# Neural-network predictions for materials that may not exist (not calculations)

Ga–Ge–Si–Te glass (12 at.% Ga, 33 at.% Ge, 6 at.% Si and 49 at.% Te) | an ML model of a learned potential | mass density (ρ) 5.10 g/cc